Machine-learning estimates for materials that may not exist (not simulated directly).

When Bi$_3$BS$_2$O$_4$(001) (space group P$\bar{1}$, #2) (from the bulk band edges) is calculated with ML-HSE06 hybrid DFT, the ionization potential is 5.8 eV.
We ran ML-r2SCAN meta-GGA on Sr3Ir4Ge4 (space group I-43m) and found that its resistivity at 300 K is 138 μΩ cm.
We ran ML-r2SCAN meta-GGA on Pr$_3$Mo$_3$N$_7$(10$\bar{1}$0) (space group P6$_3$mc, #186) and found that its surface energy is 1.6 J/m².
When GaN(0001) with a Ni$_4$B$_3$ overlayer is calculated with ML-r2SCAN meta-GGA, the interface energy is 1.8 J/m².
When amorphous Sn72In16Al12 oxide is calculated with ML-r2SCAN+rVV10 (remark: a learned potential made the glass), the formation energy is -1.9 eV/atom.
We ran ML-HSE06 hybrid DFT on K2Ba2PdO4 (space group P-3m1) and found that its estimated band gap is 2.5 eV.
When Ta$_2$Nb$_6$BiMo$_3$O$_{24}$ (space group Amm2, #38) is calculated with ML-HSE06 hybrid DFT, the estimated band gap is 0.1 eV.
We ran ML-r2SCAN+rVV10 with HSE06 band edges on Pbcn FeAl3Si2(001) on P-43m Cu3TaTe4(100) (remark: this method failed a lab check) and found that its electron barrier is 0.6 eV.
When CsLiTe(001) (space group P4/nmm, #129) (from the bulk band edges) is calculated with ML-HSE06 hybrid DFT, the ionization potential is 2.9 eV.
When amorphous Si23Ge8Se61S8 is calculated with ML-r2SCAN+rVV10 (remark: a learned potential made the glass), the density is 3.3 g/cm³.
When a-Si$_{24.5}$Y$_6$Al$_{2.8}$Sr$_{2.1}$O$_{64.5}$ is calculated with ML-HSE06 hybrid DFT (remark: a learned potential made the glass), the estimated gap with tail states is 5.8 eV.
We ran ML-r2SCAN, quasi-harmonic to first order on TaAlSi$_2$ (space group P2$_1$, #4) and found that its mean linear thermal expansion at 300 K by r2SCAN is 8 10⁻⁶/K.
When Ti2N on N-terminated diamond(001) is calculated with ML-r2SCAN with HSE06 band edges (remark: this method failed a lab check), the electron barrier is 3.5 eV.
We ran ML-r2SCAN meta-GGA on the a-SiO$_2$/a-HfO$_2$ heterostructure with a ternary oxide interlayer of 75 cation% Tl and 25 cation% Rb (remark: a learned potential made the glass; this method failed a lab check; the HfO2 is largely crystalline) and found that its threshold shift is -1.41 V.
When Mg$_5$TeSe$_3$S(001) (space group P2$_1$, #4) is calculated with ML-r2SCAN meta-GGA, the surface energy is 0.5 J/m².
We ran ML-r2SCAN meta-GGA on an isolated Ta solute atom in β-W and found that its heat of solution from its element is -0.1 eV.